Machine-learning estimates, not calculations

Compound, Space group, System, Method, Migration barrier [eV]
SiC, F-43m, "diffusion of Si-site W via Si vacancies, 3C, q=+2", estimated HSE06 hybrid DFT, 5.91